Mg4Sn5O14 (space group P-1) by ML-DFT-r2SCAN → high-frequency dielectric constant 3.56
CaSr on amorphous HfSiO4 by ML-DFT-r2SCAN (remark: a learned potential made the glass) → unrelaxed work of separation 2.71 J m⁻²
Sb$_2$SiS$_5$ (space group P2$_1$/c), neutral S monovacancy, S-rich regime by ML-r²SCAN+rVV10 → defect formation enthalpy ΔH$_f$ 1.61 eV
AlAs$_{0.5625}$Sb$_{0.4375}$/In$_{0.6875}$Al$_{0.3125}$As$_{0.75}$Sb$_{0.25}$ heterojunction (substrate: InP(001)) by ML-HSE06 + SOC (remark: this method failed a lab check) → band offset VBM(AlAs$_{0.5625}$Sb$_{0.4375}$) − VBM(In$_{0.6875}$Al$_{0.3125}$As$_{0.75}$Sb$_{0.25}$) -0.33 eV
Ba7In6PtSe9S6 (space group Cccm) by ML-r²SCAN+rVV10 → compression modulus 42.5 GPa
ScCu4In (space group P3m1) by ML-DFT-r2SCAN → formation energy -0.24 eV/atom
Ca$_7$Fe$_{16}$Sc$_6$ (space group Fm$\bar{3}$m) by ML-r²SCAN, quasi-harmonic to first order → r2SCAN-calculated average linear thermal expansivity at T = 300 K 11.1 ×10⁻⁶ K⁻¹
amorphous P85C15 oxynitride with 49% N by ML-DFT-r2SCAN (remark: a learned potential made the glass) → static relative permittivity ε$_r$ 6.64